{"compound": "Pd3P2S8", "space_group": "P-3m1, No. 164", "system": "N(S) center", "method": "ML-HSE", "remark": "further charges may be stable", "(0/-1) CTL above the VBM [eV]": 1.1}
{"compound": "In0.25Al0.75As0.75Sb0.25/Cd0.125Mg0.875S0.625Se0.375 heterostructure on a (110) InP substrate", "method": "ML-HSE06+SOC", "remark": "this method failed a lab check", "valence band offset of In0.25Al0.75As0.75Sb0.25 with respect to Cd0.125Mg0.875S0.625Se0.375 [eV]": 2.0}
{"compound": "V4Mo3Pd", "space_group": "P4/mmm, No. 123", "method": "ML-r²SCAN", "estimated energy band gap [eV]": 0.0}
{"compound": "Te8H11NO7", "space_group": "P-1, No. 2", "system": "(-121) slab, from the bulk band edges", "method": "ML-r2SCAN+rVV10", "valence band maximum below the vacuum level [eV]": 5.3}
{"compound": "In0.1875Al0.625Ga0.1875As/In0.375Al0.5Ga0.125As0.9375P0.0625 heterostructure on a (110) Ge substrate", "method": "ML-HSE06+SOC", "remark": "this method failed a lab check", "valence band offset of In0.1875Al0.625Ga0.1875As with respect to In0.375Al0.5Ga0.125As0.9375P0.0625 [eV]": -0.1}
{"compound": "CaSn(SO4)3", "space_group": "I4mm, No. 107", "method": "ML-PBEsol+U", "static εr": 6.6}
{"compound": "Ni5Ge", "space_group": "C2/m, No. 12", "system": "(100) slab", "method": "ML-r²SCAN", "E_vac − EF [eV]": 4.8}
{"compound": "BaBeBi2B4O11", "space_group": "P2_1, No. 4", "method": "ML-HSE", "ε∞": 3.5}
{"compound": "YScIn2Ni49Ag7", "space_group": "Fm-3m, No. 225", "method": "ML-r²SCAN", "average linear thermal expansivity at T = 300 K [ppm/°C]": 12}
{"compound": "thallium in molybdenum at 550 K", "method": "ML-r²SCAN", "GB segregation free energy [eV]": -1.4}
{"compound": "Hg2As3P", "space_group": "Pc, No. 7", "method": "ML-r2SCANh", "remark": "without LO-TO splitting", "maximum zone-center phonon frequency (no LO-TO splitting) [cm⁻¹]": 404}
{"compound": "CuGa2AsS2", "space_group": "I-4m2", "system": "Fe on Ga's site", "method": "ML-r2SCAN with HSE06 band edges", "remark": "further charges may be stable", "(0/-1) CTL above the VBM [eV]": 0.7}
{"compound": "CsMo3Te3", "space_group": "P63/m", "method": "ML-r²SCAN", "modulus of rigidity [GPa]": 18}
{"compound": "Na2SnO3", "space_group": "Pnma, No. 62", "method": "ML-r2SCAN+rVV10", "direction-averaged phonon thermal conductivity of the isotopically pure crystal at 300 K from the Boltzmann transport equation with r2SCAN [W/m·K]": 4}
{"compound": "Sr3HfGe2O9", "space_group": "P-3m1, No. 164", "method": "ML-r²SCAN", "clamped-ion permittivity ε∞ computed with the r2SCAN functional": 4.1}
{"compound": "two-layer CoNiSe4", "method": "ML-r2SCAN+rVV10", "remark": "this method failed a lab check", "separation work [J m-2]": 0.69}
{"compound": "cubic indium oxide (100) covered by tetragonal strontium hydride chloride (001)", "method": "ML-r2SCAN+rVV10 with HSE06 band edges", "valence band offset of SrHCl with respect to In2O3 [eV]": 0.8}
{"compound": "Ca2InF7", "space_group": "P2_1/c, No. 14", "system": "300 K", "method": "ML-r²SCAN", "κL (isotopically pure) [W/m·K]": 1.9}
{"compound": "BaSi6N8", "space_group": "Imm2, No. 44", "method": "ML-r²SCAN", "direction-averaged phonon thermal conductivity of the isotopically pure crystal at 300 K from the Boltzmann transport equation with r2SCAN [W/m·K]": 24}
{"compound": "tetragonal palladium sulfide (001) covered by cubic boron arsenide (100)", "method": "ML-r2SCAN+rVV10 with HSE06 band edges", "valence band offset of BAs with respect to PdS [eV]": 0.7}
{"compound": "cubic zirconia(111) with a fluorite-type praseodymium dihydride (110) overlayer", "method": "ML-r2SCAN+rVV10 with HSE06 band edges", "remark": "this method failed a lab check; 4f levels left out", "n-SBH [eV]": 0.4}
{"compound": "CaAgF3", "space_group": "Pnma", "system": "at 300 K", "method": "ML-r²SCAN", "κL (isotopically pure) [W/m·K]": 1.1}
{"compound": "a-Ca2Y2O5 on 4H-SiC", "method": "ML-r2SCAN with hybrid band edges", "remark": "a learned potential made the glass; this method failed a lab check", "conduction band offset of Ca2Y2O5 with respect to 4H-SiC [eV]": -0.4}
{"compound": "Mg2O3", "space_group": "Pnnm", "system": "O vacancy", "method": "ML-DD-RSH-CAM", "remark": "further charges may be stable", "(+1/0) CTL above the VBM [eV]": 2.4}